Estimates, from a fitted model

For each compound: ML-estimated highest phonon frequency [cm⁻¹]; ML-estimated Young's modulus [GPa]
Cs2RhO2: 679 32.8
diamminemagnesium chloride: 2904 34.6
Sb₀.₉Al₀.₁: 242 49.0
C2 Cu1 Rh1 (P6̄m2): 1098 184
Si₀.₇₉Ge₀.₂₁: 504 147
C1 In1 Ti3: 640 222
Mg₀.₈₃Cd₀.₁₇CO₃: 1520 133
Co1 Ni2 O6 W1: 793 189
As1 Ba3 Fe4 O10: 789 101
Bi3 Cl3 O6 W1: 781 71
Sr2Tl: 116 25.5
Ba1 Mn1 Te3: 193 41.3
Au1 Co1 Li4 O5: 656 123
B4 Cs1 H16 Y1: 2586 17.4
W0.85Se0.15O2: 874 162
Cu1 I1 Se2 (P2₁/c): 219 33.4
Rb2NaYIr2F12: 600 48.3
Dy4 Ir1 Ti1: 201 71
ZnAs4 (P21/c): 272 83
elemental fluorine: 1108 8.9
Ni₀.₇₅Co₀.₂₅SO₄ (P2/c): 1264 111
Ba₂Ga₀.₆Ag₀.₄Sn₃: 187 54
La₂Al₂Ge₀.₁₈P₀.₈₂: 382 107
BaIr₀.₇₃Pt₀.₂₇O₃: 675 113